# A fitted model's guesses for possibly hypothetical materials

1. Sr5Se4Po in Immm, T/K = 300: ML-r2SCAN+rVV10 κL 6 W/mK
2. AgGaP2S6 in C2, T/K = 300: ML-r2SCAN+rVV10 κL 1.0 W/mK
3. K2SnP2S6 in P-3, at 300 K: ML-r2SCAN+rVV10 κL 0.9 W/mK
4. YGeSe2S5 in P1, T/K = 300: ML-DFT (r2SCAN) κL 0.9 W/mK
5. ZnRh2Se4 in C2, T/K = 300: ML-r2SCAN+rVV10 κL 9 W/mK
6. KNaZrSeS2 in P2_1/m, T/K = 300: ML-DFT (r2SCAN) κL 1.4 W/mK
7. Cs2CeF4Cl2 in C2/m, T/K = 300: ML-r2SCAN+rVV10 κL 0.7 W/mK
8. NbSeCl3 in P2/c, T/K = 300: ML-r2SCAN+rVV10 κL 1.5 W/mK